Machine-learning estimates, not calculations

wurtzite zinc monoxide (P6₃mc, No. 186), defect pair of a C-on-Zn substitution and vanadium in an interstitial position; ML-HSE (remark: shallow levels aren't counted); E_CBM - E(+5/+4): 1.88 eV
wurtzite GaN, C atom occupying a N site next to Sr at a Ga site; ML-HSE06 (remark: shallow levels aren't counted); transition level below conduction band (+4/+2): 2.64 eV
ferroelectric orthorhombic HfO2, 1NN complex of the W-on-Hf substitution with one W atom in place of a host Hf atom; ML-HSE06 (remark: shallow levels aren't counted); E_C − ε(-4/-6): 0.53 eV
orthorhombic Si2N2O, vacancy of N next to interstitial Na; ML-estimated HSE06 (remark: shallow levels aren't counted); +1/0 level below the conduction band minimum: 4.38 eV
zinc-blende SiGe, Ag on Ge's site next to N on Ge's site, an ordered alloy; surrogate HSE06 (remark: shallow levels aren't counted); transition level below conduction band (0/-1): 0.55 eV
cubic Y2O3 (Ia-3), nearest-neighbor pair of Ni at an Y site and C on the O site; ML-predicted HSE06 (remark: shallow levels aren't counted); energy of the -2/-3 transition below the conduction band bottom: 1.26 eV